Surrogate-model predictions

{"formula": "Fm-3m PtIn2(111) on Pm-3m Fe4N(111)", "xc": "estimated r2SCAN+rVV10", "work of separation per unit area [J/m²]": 2.65}
{"formula": "Sr (001) deposited on B-terminated aluminium diboride-structured ScB2 (0001)", "xc": "estimated r2SCAN+rVV10", "remark": "this method has passed no lab check, and failed one on pairs that react", "interface separation energy [J/m²]": 2.91}
{"formula": "cubic RuSe2 (100) covered by body-centered cubic Nb (110)", "xc": "estimated r2SCAN+rVV10", "remark": "this method failed a lab check: work of separation", "work of separation per unit area [J/m²]": 3.15}
{"formula": "P42/mnm Ti2N(110) on I4/mmm Pr2O2Te(101)", "xc": "estimated r2SCAN+rVV10", "remark": "this method failed a lab check: work of separation", "work of separation per unit area [J/m²]": 2.11}
{"formula": "Sr (111) deposited on wolframite-structured MgWO4 (−111)", "xc": "estimated r2SCAN+rVV10", "remark": "this method failed a lab check: a work of adhesion's change between two substrates", "interface separation energy [J/m²]": 1.32}
{"formula": "orthorhombic BiTaO4 (010) covered by L12 ScRh3 (111)", "xc": "estimated r2SCAN+rVV10", "remark": "this method failed a lab check: work of separation", "work of separation per unit area [J/m²]": 1.78}
{"formula": "R-3 CaSnO3(10-14) on P-4m2 Ga2AsP(100) [zincblende (110)]", "xc": "estimated r2SCAN+rVV10", "work of separation per unit area [J/m²]": 1.27}
{"formula": "Fm-3m Rh(100) on P-421m BaS3(001)", "xc": "estimated r2SCAN+rVV10", "remark": "this method failed a lab check: work of separation", "work of separation per unit area [J/m²]": 2.9}
{"formula": "γ-Ca2GeO4 (100) covered by monoclinic TaSb2 (001)", "xc": "estimated r2SCAN+rVV10", "remark": "this method failed a lab check: work of separation", "work of separation per unit area [J/m²]": 1.2}
{"formula": "Pm-3m YMg(110) on Fm-3m Ni(111)", "xc": "estimated r2SCAN+rVV10", "work of separation per unit area [J/m²]": 3.63}
{"formula": "hexagonal Ru (0001) covered by hexagonal Sr (0001)", "xc": "estimated r2SCAN+rVV10", "work of separation per unit area [J/m²]": 2.52}
{"formula": "C49 HfGe2 (001) covered by B2 ThTe (110)", "xc": "estimated r2SCAN+rVV10", "work of separation per unit area [J/m²]": 1.88}
{"formula": "cubic HfW2 (100) covered by orthorhombic PdSi (011)", "xc": "estimated r2SCAN+rVV10", "work of separation per unit area [J/m²]": 4.61}
{"formula": "Fm-3m Au(110) on P4/nmm BaHfN2(001)", "xc": "estimated r2SCAN+rVV10", "remark": "this method failed a lab check: work of separation", "work of separation per unit area [J/m²]": 1.49}
{"formula": "trigonal IrGe4 (10-11) covered by cubic Sc3InN (100)", "xc": "estimated r2SCAN+rVV10", "work of separation per unit area [J/m²]": 2.65}
{"formula": "Fe(110) on Ta2O5(110) (B-type pentoxide structure)", "xc": "estimated r2SCAN+rVV10", "remark": "this method failed a lab check: a work of adhesion's change between two substrates", "interface separation energy [J/m²]": 1.39}
{"formula": "tetragonal TiAl (001) covered by orthorhombic NiSi (001)", "xc": "estimated r2SCAN+rVV10", "work of separation per unit area [J/m²]": 4.71}
{"formula": "Fm-3m Ag(100) on Pm-3m SrHg(111)", "xc": "estimated r2SCAN+rVV10", "work of separation per unit area [J/m²]": 1.58}
{"formula": "CuPd(110) on Li3PO4(110) (lithiophosphate structure)", "xc": "estimated r2SCAN+rVV10", "remark": "this method failed a lab check: a work of adhesion's change between two substrates", "interface separation energy [J/m²]": 0.61}
{"formula": "tetragonal Mn3Ga (001) covered by FeSi-type PdGa (100)", "xc": "estimated r2SCAN+rVV10", "work of separation per unit area [J/m²]": 2.81}
{"formula": "cubic FeRh (110) covered by cubic LaSb (100)", "xc": "estimated r2SCAN+rVV10", "work of separation per unit area [J/m²]": 1.98}
{"formula": "Fm-3m Co(100) on P-31c Ti3O(0001)", "xc": "estimated r2SCAN+rVV10", "work of separation per unit area [J/m²]": 5.32}
{"formula": "Cmcm Zr3AlN(021) on I4/m Ga2Te5(121)", "xc": "estimated r2SCAN+rVV10", "remark": "this method failed a lab check: work of separation", "work of separation per unit area [J/m²]": 2.65}
{"formula": "tetragonal YSi2 (103) covered by cubic TbHg (100)", "xc": "estimated r2SCAN+rVV10", "work of separation per unit area [J/m²]": 2.44}
{"formula": "trigonal CaMg2As2 (0001) covered by cubic GaP (110)", "xc": "estimated r2SCAN+rVV10", "work of separation per unit area [J/m²]": 0.78}
{"formula": "β-CdUO4 (010) covered by B2 LiTl (110)", "xc": "estimated r2SCAN+rVV10", "remark": "this method failed a lab check: work of separation", "work of separation per unit area [J/m²]": 1.32}
{"formula": "tetragonal Ba2PbO4 (001) covered by rhombohedral GeSb2Te4 (0001)", "xc": "estimated r2SCAN+rVV10", "work of separation per unit area [J/m²]": 0.41}
{"formula": "hexagonal YSi2 (11-20) covered by orthorhombic Mo2C (101)", "xc": "estimated r2SCAN+rVV10", "work of separation per unit area [J/m²]": 3.46}
{"formula": "Pnma NiSi(011) on I41/a ZrGeO4(112)", "xc": "estimated r2SCAN+rVV10", "remark": "this method failed a lab check: work of separation", "work of separation per unit area [J/m²]": 1.9}
{"formula": "monoclinic TiO (20-1) covered by cubic LaPb3 (110)", "xc": "estimated r2SCAN+rVV10", "work of separation per unit area [J/m²]": 1.3}
{"formula": "orthorhombic InI (111) covered by fcc Cu (100)", "xc": "estimated r2SCAN+rVV10", "remark": "this method failed a lab check: work of separation", "work of separation per unit area [J/m²]": 1.04}
{"formula": "tetragonal Bi2O2Se (103) covered by orthorhombic CrB (010)", "xc": "estimated r2SCAN+rVV10", "remark": "this method failed a lab check: work of separation", "work of separation per unit area [J/m²]": 2.37}